Estimates from a network trained on simulations for real and hypothetical materials (not calculations)

KCdZn2B2O6F (space group P-31c, no. 163) | ML-r²SCAN | static dielectric constant ε_0 7.6
InTi4AsN2 (space group P-6m2, no. 187) | ML-r²SCAN | plasma frequency 2.99 eV